{"compound": "Rb2KUO4", "space_group": "I4/mmm", "method": "ML-r2SCAN meta-GGA", "volume [Å³/atom]": 19.6}
{"compound": "Na2Cu6Te7", "space_group": "P4_2nm, No. 102", "method": "ML-r2SCAN+rVV10", "volume [Å³/atom]": 23.9}
{"compound": "Zr2BS", "space_group": "P6_3/mmc, No. 194", "method": "ML-r2SCAN+rVV10", "volume [Å³/atom]": 16.4}
{"compound": "Sr2TiVO6", "space_group": "C2/m", "method": "ML-r2SCAN+U", "volume [Å³/atom]": 11.8}
{"compound": "LaAg8Au4", "space_group": "I4/mmm, No. 139", "method": "ML-r2SCAN meta-GGA", "volume [Å³/atom]": 19.0}
{"compound": "Cs3Al12F4N10", "space_group": "P-42m, No. 111", "method": "ML-r2SCAN+rVV10", "volume [Å³/atom]": 14.8}
{"compound": "Cd4AlPTe4", "space_group": "F-43m, No. 216", "method": "ML-r2SCAN+rVV10", "volume [Å³/atom]": 31.3}
{"compound": "Ca4InGe", "space_group": "C2/c", "method": "ML-r2SCAN meta-GGA", "volume [Å³/atom]": 31.7}
{"compound": "WTaO2", "space_group": "R-3m", "method": "ML-r2SCAN meta-GGA", "volume [Å³/atom]": 12.7}
{"compound": "SrSi5S2", "space_group": "Immm, No. 71", "method": "ML-r2SCAN meta-GGA", "volume [Å³/atom]": 21.4}
{"compound": "La8Y2In", "space_group": "C2/m, No. 12", "method": "ML-r2SCAN meta-GGA", "volume [Å³/atom]": 35.2}
{"compound": "hafnium phosphide (HfP)", "space_group": "P6_3/mmc, No. 194", "method": "ML-r2SCAN+rVV10", "volume [Å³/atom]": 18.0}
{"compound": "K2Na2AgAuBr6", "space_group": "Cmcm", "method": "ML-r2SCAN+rVV10", "volume [Å³/atom]": 29.4}
{"compound": "Gd2SnO5", "space_group": "C2/c", "method": "ML-r2SCAN meta-GGA", "volume [Å³/atom]": 14.1}
{"compound": "Zr8AgPd2Au", "space_group": "I-4", "method": "ML-r2SCAN meta-GGA", "volume [Å³/atom]": 20.7}
{"compound": "Mg3Pb2", "space_group": "I4_122, No. 98", "method": "ML-r2SCAN meta-GGA", "volume [Å³/atom]": 26.0}